Machine-learning estimates, not calculations

| formula | symmetry | system | method | remark | result |
|---|---|---|---|---|---|
| bixbyite In2O3 | Ia-3 | S_O-V_O pair | ML-predicted HSE06 | shallow levels aren't counted | transition level below conduction band (+4/+2) 1.65 eV |
| HfSiO4 | I41/amd | nearest-neighbor pair of Zr at a Hf site and C on the O site | ML-predicted HSE06 | shallow levels aren't counted | 0/-1 thermodynamic level below the CBM 3.82 eV |